Surrogate-model predictions

estimated r2SCAN+rVV10 predicts that Fe3Al(110) [Fm-3m]/InGaO3(11-20) [P6_3/mmc] (remark: this method failed a lab check: work of separation) has a work of separation of 2.38 J/m².